At the ML-r2SCAN+rVV10 with HSE06 band edges level, F-43m ScPdSb(110) on P63/m Si3N4(10-10), fit 2 shows a hole barrier from the film into the substrate of 2.5 eV.
At the ML-r2SCAN+rVV10 with HSE06 band edges level, InSb(111)A (F$\bar{4}$3m)/ZnF$_{2}$(100) (P4$_{2}$/mnm) shows a hole barrier from the film into the substrate of 5.1 eV.
According to ML-r2SCAN+rVV10 with HSE06 band edges, P(010) (Cmce)/Cu$_{2}$ZnSnS$_{4}$(100) (I$\bar{4}$) has a hole barrier from the film into the substrate of 1.2 eV.
According to ML-r2SCAN+rVV10 with HSE06 band edges, InGa$_{3}$N$_{4}$(010) (Cm) [wurtzite (11-20)]/InN(11$\bar{2}$0) (P6$_{3}$mc) has a hole barrier from the film into the substrate of -0.1 eV.
According to ML-r2SCAN+rVV10 with HSE06 band edges, Si$_{3}$N$_{4}$(10$\bar{1}$0) (P31c)/RbO(011) (Immm) has a hole barrier from the film into the substrate of -0.8 eV.
At the ML-r2SCAN+rVV10 with HSE06 band edges level, BiF$_{3}$(010) (Pnma)/Rb$_{3}$SCl(100) (Pm$\bar{3}$m) shows a hole barrier from the film into the substrate of -3.3 eV.
According to ML-r2SCAN+rVV10 with HSE06 band edges, InGaSb$_{2}$(100) (P$\bar{4}$m2) [zincblende (110)]/CaBr$_{2}$(110) (Pnnm) has a hole barrier from the film into the substrate of 3.3 eV.
According to ML-r2SCAN+rVV10 with HSE06 band edges, RbHoSe$_{2}$(10$\bar{1}$4) (R$\bar{3}$m)/MoTe$_{2}$(0001) (P6$_{3}$/mmc) (remark: 4f levels left out) has a hole barrier from the film into the substrate of 0.1 eV.
According to ML-r2SCAN+rVV10 with HSE06 band edges, KBr(100) (Fm$\bar{3}$m)/CuInSe$_{2}$(110) (I$\bar{4}$2d) has a hole barrier from the film into the substrate of -2.3 eV.
According to ML-r2SCAN+rVV10 with HSE06 band edges, Pnma PbBr2(100) on Fm-3m PbS(100) has a hole barrier from the film into the substrate of -2.8 eV.
At the ML-r2SCAN+rVV10 with HSE06 band edges level, SrZn$_{2}$As$_{2}$(0001) (P$\bar{3}$m1)/RbHoSe$_{2}$(11$\bar{2}$0) (R$\bar{3}$m), coincidence cell 2 (remark: 4f levels left out) shows a hole barrier from the film into the substrate of 1.2 eV.
At the ML-r2SCAN+rVV10 with HSE06 band edges level, R-3c GaBO3(10-11) on F-43m ZnS(110) shows a hole barrier from the film into the substrate of -2.5 eV.